Ba$_{2}$AlFe$_{3}$S$_{8}$ in R3m, No. 160
functional: ML-DFT-HSE06
predicted electronic band gap: 1.8 eV